# Estimates from a network trained on simulations for real and hypothetical materials

Formula; Symmetry; Method; Cohesive energy [eV/atom]
Bi7 In1 Ni2 Sr9; Cmcm; ML-r2SCAN+rVV10; 3.32
Ir3 Zn7; C2/m; ML-DFT (r2SCAN); 3.39
As1 Er1 Pd1; Pnma; ML-DFT (r2SCAN); 5.04
Nb9AlSn3Ru3; R-3m; ML-DFT (r2SCAN); 5.92
Br1 Sb5 Te4; I4/mmm; ML-DFT (r2SCAN); 2.45
Cr1 Ge1 Se3; R-3; ML-r2SCAN+rVV10; 3.78
Ca1 Cl6 Li1 Rb3; R-3c; ML-r2SCAN+rVV10; 3.72
Cr1 O12 Re2 Sr2; C2/c; ML-DFT (r2SCAN); 5.57
Ba1 O6 Rh1 Te1; P21/m; ML-DFT (r2SCAN); 4.55
Na1 O8 Sb1 Se2; R-3; ML-DFT (r2SCAN); 3.61
Cs1 Na2 Sb1; P4/nmm; ML-r2SCAN+rVV10; 2.03
Ir6ZnGa4In; P4mm; ML-DFT (r2SCAN); 5.19